Predictions of a model fitted to DFT for real and hypothetical materials (not simulated directly).

Task: estimate the ML-DFT (r2SCAN) result for a neutral strontium monovacancy (V_Sr) in Ca₂SrCu₃F₁₄ (C2/c, No. 15) (Sr-rich).
Answer: defect formation energy without geometry optimisation 14 eV

Q: What does ML-DFT (r2SCAN) give for a neutral Ta vacancy in TaGeAs (C2/m) (Ta-rich)?
A: The defect formation energy without geometry optimisation is 2.6 eV.

Q: What does ML-DFT (r2SCAN) give for a neutral calcium monovacancy (V_Ca) in CaInN (P4/nmm, No. 129) (Ca-rich)?
A: The defect formation energy without geometry optimisation is 6 eV.

Q: What does ML-DFT (r2SCAN) give for a neutral carbon monovacancy (V_C) in Ni₂C (Pnnm, No. 58) (C-rich)?
A: The defect formation energy without geometry optimisation is 0.7 eV.

Task: estimate the ML-DFT (r2SCAN) result for a neutral tin monovacancy (V_Sn) in Sr₃Sn₅ (Cmcm, No. 63) (Sn-rich).
Answer: defect formation energy without geometry optimisation 0.8 eV

Task: estimate the ML-r2SCAN+rVV10 result for a neutral S vacancy in Er3YS6 (P21/m) (S-rich).
Answer: defect formation energy without geometry optimisation 4.3 eV

Task: estimate the ML-DFT (r2SCAN) result for a neutral barium monovacancy (V_Ba) in ordered Ba₀.₅Sr₀.₅ZrO₃ (I4mm, No. 107) (Ba-rich).
Answer: defect formation energy without geometry optimisation 11 eV

Q: What does ML-DFT (r2SCAN) give for a neutral fluorine monovacancy (V_F) in Cs(BrF₅)₂(HF₂) (I4/mcm, No. 140) (F-rich)?
A: The defect formation energy without geometry optimisation is 2.3 eV.

Q: What does ML-DFT (r2SCAN) give for a neutral strontium monovacancy (V_Sr) in Sr₂CaWS₆ (P2₁/c, No. 14) (Sr-rich)?
A: The defect formation energy without geometry optimisation is 7 eV.

Q: What does ML-r2SCAN+rVV10 give for a neutral antimony monovacancy (V_Sb) in ordered In₀.₇₅Al₀.₂₅Sb (I-42m, No. 121) (Sb-rich)?
A: The defect formation energy without geometry optimisation is 3.5 eV.

Task: estimate the ML-DFT (r2SCAN) result for a neutral strontium monovacancy (V_Sr) in Sr₂NaO₄ (Pbam, No. 55) (Sr-rich).
Answer: defect formation energy without geometry optimisation 9 eV

Q: What does ML-r2SCAN+rVV10 give for a neutral aluminum monovacancy (V_Al) in Al₃CrS₆ (R3, No. 146) (Al-rich)?
A: The defect formation energy without geometry optimisation is 7 eV.

Q: What does ML-DFT (r2SCAN) give for a neutral nitrogen monovacancy (V_N) in S₅CaN₆ (C2/m, No. 12) (N-rich)?
A: The defect formation energy without geometry optimisation is 2.0 eV.

Task: estimate the ML-DFT (r2SCAN) result for a neutral zirconium monovacancy (V_Zr) in ZrSi₁₆ (Cmcm, No. 63) (Zr-rich).
Answer: defect formation energy without geometry optimisation 4.6 eV

Task: estimate the ML-DFT (r2SCAN) result for a neutral oxygen monovacancy (V_O) in Sm₂W₃O₁₂ (C2/c, No. 15) (O-rich).
Answer: defect formation energy without geometry optimisation 5 eV

Task: estimate the ML-DFT (r2SCAN) result for a neutral gallium monovacancy (V_Ga) in Y₄Al₅Ga₅Cu₃As₃ (P-3m1, No. 164) (Ga-rich).
Answer: defect formation energy without geometry optimisation 1.2 eV

Q: What does ML-DFT (r2SCAN) give for a neutral platinum monovacancy (V_Pt) in CaZn₁₅Cu₃Pt₉Rh₂ (Cm, No. 8) (Pt-rich)?
A: The defect formation energy without geometry optimisation is 1.5 eV.

Task: estimate the ML-DFT (r2SCAN) result for a neutral gold monovacancy (V_Au) in Sr₂CaSbAu₂ (Cm, No. 8) (Au-rich).
Answer: defect formation energy without geometry optimisation 1.5 eV

Q: What does ML-DFT (r2SCAN) give for a neutral nickel monovacancy (V_Ni) in Zr₂NiP (P2₁/m, No. 11) (Ni-rich)?
A: The defect formation energy without geometry optimisation is 1.9 eV.

Task: estimate the ML-r2SCAN+rVV10 result for a neutral tungsten monovacancy (V_W) in tungsten(IV) sulfide (R3m, No. 160) (W-rich).
Answer: defect formation energy without geometry optimisation 7 eV

Q: What does ML-DFT (r2SCAN) give for a neutral thorium monovacancy (V_Th) in Th₃Au₃Tl₄ (I-43d, No. 220) (Th-rich)?
A: The defect formation energy without geometry optimisation is 3.4 eV.

Q: What does ML-DFT (r2SCAN) give for a neutral La vacancy in La4MgCu (F-43m) (La-rich)?
A: The defect formation energy without geometry optimisation is 1.7 eV.

Q: What does ML-DFT (r2SCAN) give for a neutral gallium monovacancy (V_Ga) in Bi₃Ga₅O₁₂ (Ia-3d, No. 230) (Ga-rich)?
A: The defect formation energy without geometry optimisation is 9 eV.

Task: estimate the ML-DFT (r2SCAN) result for a neutral selenium monovacancy (V_Se) in NaGe₁₀MoTe₈Se₄ (P3m1, No. 156) (Se-rich).
Answer: defect formation energy without geometry optimisation 2.7 eV

Q: What does ML-DFT (r2SCAN) give for a neutral rhodium monovacancy (V_Rh) in Mo₃RhSn₃ (Cmcm, No. 63) (Rh-rich)?
A: The defect formation energy without geometry optimisation is 2.0 eV.

Task: estimate the ML-DFT (r2SCAN) result for a neutral selenium monovacancy (V_Se) in ordered AgGa₀.₅Al₀.₅Se₂ (I-4, No. 82) (Se-rich).
Answer: defect formation energy without geometry optimisation 3.9 eV

Q: What does ML-DFT (r2SCAN) give for a neutral germanium monovacancy (V_Ge) in Cu₃GeO₄ (I-42m, No. 121) (Ge-rich)?
A: The defect formation energy without geometry optimisation is 7 eV.

Q: What does ML-DFT (r2SCAN) give for a neutral Pt vacancy in AlNi3As16Pt4 (P21/c) (Pt-rich)?
A: The defect formation energy without geometry optimisation is 3.2 eV.

Q: What does ML-DFT (r2SCAN) give for a neutral titanium monovacancy (V_Ti) in Ti₃Mn₃O (Fd-3m, No. 227) (Ti-rich)?
A: The defect formation energy without geometry optimisation is 3.3 eV.

Q: What does ML-r2SCAN+rVV10 give for a neutral silver monovacancy (V_Ag) in La₃Ag₃Bi₄ (I-43d, No. 220) (Ag-rich)?
A: The defect formation energy without geometry optimisation is 0.7 eV.

Q: What does ML-DFT (r2SCAN) give for a neutral O vacancy in RuPdO4 (Cmmm) (O-rich)?
A: The defect formation energy without geometry optimisation is 2.8 eV.

Task: estimate the ML-DFT (r2SCAN) result for a neutral beryllium monovacancy (V_Be) in TlBe₂F₅ (C2/c, No. 15) (Be-rich).
Answer: defect formation energy without geometry optimisation 12 eV